Estimated by a model fitted to DFT

full-Heusler Co<sub>2</sub>FeAl(110) with an orthorhombic IrSi(010) overlayer was studied in ML-predicted r2SCAN+rVV10, where its work of separation (WoS) equals 3.9 J/m².
Within ML-predicted r2SCAN+rVV10, P63/mmc Cd(10-10) on R-3c InBO3(10-11) (remark: this method failed a lab check: work of separation) is found to have a work of separation (WoS) of 0.9 J/m².
P-3m1 Co2AlSi2(11-20) on F-43m YPtSb(100) was studied in ML-predicted r2SCAN+rVV10 (remark: this method failed a lab check: work of separation), where its work of separation (WoS) equals 2 J/m².
Within ML-predicted r2SCAN+rVV10, B2 HoHg(110) with a hexagonal Tm(10-10) overlayer is found to have a work of separation (WoS) of 2.3 J/m².
hexagonal TiB<sub>2</sub>(10-11) with a tetragonal Zr<sub>3</sub>Te(110) overlayer was studied in ML-predicted r2SCAN+rVV10, where its work of separation (WoS) equals 4.2 J/m².
Within ML-predicted r2SCAN+rVV10, Na(110) in contact with Cu<sub>2</sub>O(111) (remark: this method failed a lab check: a work of adhesion's change between two substrates) is found to have an interfacial cleavage energy of 1.2 J/m².
Within ML-predicted r2SCAN+rVV10, B2 HoHg(111) with a monoclinic Pd<sub>5</sub>B<sub>2</sub>(201) overlayer is found to have a work of separation (WoS) of 3.3 J/m².
Within ML-predicted r2SCAN+rVV10, tetragonal BaTiO<sub>3</sub>(110) with a body-centered cubic Mo(110) overlayer (remark: this method failed a lab check: work of separation) is found to have a work of separation (WoS) of 1.9 J/m².
Within ML-predicted r2SCAN+rVV10, hexagonal Sc<sub>5</sub>Si<sub>3</sub>(10-10) with a cubic Ir(100) overlayer is found to have a work of separation (WoS) of 5.6 J/m².
Within ML-predicted r2SCAN+rVV10, P21/c Pd7Se2(001) on Fd-3m Ge(110) (remark: this method failed a lab check: work of separation) is found to have a work of separation (WoS) of 2.4 J/m².
orthorhombic Pt<sub>2</sub>Ge<sub>3</sub>(100) with a tetragonal Ti<sub>5</sub>Si<sub>4</sub>(100) overlayer was studied in ML-predicted r2SCAN+rVV10, where its work of separation (WoS) equals 3.5 J/m².
Within ML-predicted r2SCAN+rVV10, cubic Ge(100) with an orthorhombic HfSi<sub>2</sub>(010) overlayer (remark: this method failed a lab check: work of separation) is found to have a work of separation (WoS) of 2.3 J/m².
Within ML-predicted r2SCAN+rVV10, P4/mmm BaNb4O6(001) on F-43m CuI(100) (remark: this method failed a lab check: work of separation) is found to have a work of separation (WoS) of 0.9 J/m².
t-ZrO<sub>2</sub>(100) with a monoclinic Pd<sub>7</sub>Se<sub>2</sub>(001) overlayer was studied in ML-predicted r2SCAN+rVV10 (remark: this method failed a lab check: work of separation), where its work of separation (WoS) equals 0.9 J/m².
Within ML-predicted r2SCAN+rVV10, trigonal Sc<sub>2</sub>C(0001) with a monoclinic Nb<sub>2</sub>Se(001) overlayer is found to have a work of separation (WoS) of 2.2 J/m².
P6/mmm BaAg5(11-21) on R-3m Bi(01-12) was studied in ML-predicted r2SCAN+rVV10, where its work of separation (WoS) equals 1.1 J/m².
hexagonal Zr<sub>5</sub>Si<sub>3</sub>(10-11) with a hexagonal Tm(0001) overlayer was studied in ML-predicted r2SCAN+rVV10, where its work of separation (WoS) equals 2.9 J/m².
Within ML-predicted r2SCAN+rVV10, Sb(0001) on Na2O(111) (antifluorite structure) (remark: this method failed a lab check: a work of adhesion's change between two substrates) is found to have an interfacial cleavage energy of 0.3 J/m².
Pbam Ru5Si3(010) on P4/mmm CoPt(100) was studied in ML-predicted r2SCAN+rVV10, where its work of separation (WoS) equals 4.2 J/m².
orthorhombic Pt<sub>3</sub>Ge<sub>2</sub>(100) with a fcc Cu(110) overlayer was studied in ML-predicted r2SCAN+rVV10, where its work of separation (WoS) equals 3.7 J/m².
Within ML-predicted r2SCAN+rVV10, hexagonal Ru<sub>2</sub>B<sub>3</sub>(10-10) with a L12 TmIn<sub>3</sub>(111) overlayer is found to have a work of separation (WoS) of 2.9 J/m².
P63/mmc RhTe(10-11) on R-3c NdAlO3(10-14) was studied in ML-predicted r2SCAN+rVV10 (remark: this method failed a lab check: work of separation), where its work of separation (WoS) equals 0.9 J/m².
Within ML-predicted r2SCAN+rVV10, tetragonal TiH<sub>2</sub>(101) with an orthorhombic Cr<sub>3</sub>C<sub>2</sub>(100) overlayer is found to have a work of separation (WoS) of 3.4 J/m².
Within ML-predicted r2SCAN+rVV10, tetragonal TaRu(110) with an orthorhombic AuSn<sub>4</sub>(010) overlayer is found to have a work of separation (WoS) of 2.7 J/m².